Surrogate-model predictions

Crystal; Functional; Remark; Result
cubic HfC (100)/hexagonal Zr (10-11); ML-predicted r²SCAN+rVV10; -; interface separation energy 3.23 J/m²
hexagonal Ti2GaC (0001)/hexagonal Nb2AlC (0001); ML-predicted r²SCAN+rVV10; -; interface separation energy 5.28 J/m²
Na (110)/PtCoO2 (11−20); ML-predicted r²SCAN+rVV10; this method has passed no lab check, and failed one on pairs that react; work of interfacial separation per unit area 1.6 J/m²
rhombohedral Sb (0001)/marcasite-type OsSb2 (010); ML-predicted r²SCAN+rVV10; this method failed a lab check: work of separation; interface separation energy 0.51 J/m²
I-42d CuAlS2(101) on R-3m BaSiF6(11-20); ML-predicted r²SCAN+rVV10; -; interface separation energy 0.37 J/m²
hcp Tl (0001)/rhombohedral TlBiTe2 (0001); ML-predicted r²SCAN+rVV10; this method failed a lab check: work of separation; interface separation energy 0.46 J/m²
hexagonal Pt2Ge (10-11)/orthorhombic V2C (111); ML-predicted r²SCAN+rVV10; -; interface separation energy 4.38 J/m²
rhombohedral Ge4As2Te7 (0001)/trigonal SrMg2N2 (0001); ML-predicted r²SCAN+rVV10; -; interface separation energy 0.55 J/m²